# A fitted model's guesses

[ML-r2SCAN meta-GGA] Ag2 Pt1 Sc1 (space group No. 65): elastic constant (C66) = 64.4 GPa
[ML-r2SCAN meta-GGA] Ca2 Ir1 O6 Sn1 (space group No. 14): elastic constant (C66) = 91.6 GPa
[ML-r²SCAN+rVV10] La3Ge3F2 (space group Ibam): elastic constant (C66) = 45.5 GPa
[ML-r2SCAN meta-GGA] Ag6 Ba3 Sc1 Zn9 (space group No. 63): elastic constant (C66) = 18.4 GPa
[ML-r²SCAN+rVV10] H7 K1 O3 P2 Se4 (space group No. 20): elastic constant (C66) = 6.9 GPa
[ML-r2SCAN meta-GGA] RuZnAl (space group P1): elastic constant (C66) = 92.5 GPa
[ML-r2SCAN meta-GGA] O9 Sm1 V3 (space group No. 11): elastic constant (C66) = 31.9 GPa
[ML-r2SCAN meta-GGA] Sb1 Sr5 Zn2 (space group No. 2): elastic constant (C66) = 15.3 GPa
[ML-r²SCAN+rVV10] Al4 Ba1 S1 Se7 Si1 (space group No. 13): elastic constant (C66) = 18.3 GPa
[ML-r²SCAN+rVV10] C₆H₁₂HfP₈O₄ (space group No. 2): elastic constant (C66) = 13.0 GPa
[ML-r2SCAN meta-GGA] HfCuMnFe (space group P4mm): elastic constant (C66) = 77.3 GPa
[ML-r²SCAN+U] Cr1 Hf1 O6 Ru1 (space group No. 102): elastic constant (C66) = 211.4 GPa